# ML estimates for real and hypothetical materials (not simulated directly)

crystal & symmetry & functional & effective mass (holes) [m0] \\
\hline
MgZnBr4 & Cmcm & ML-r2SCAN & 1.76 \\